Surrogate-model predictions (not simulated directly)

We ran ML-r2SCAN on a-Zr0.49Pt0.44Ti0.07 (remark: a learned potential made the glass; the modulus is about 15% above a fully relaxed glass's) and found that its E-modulus is 98 GPa.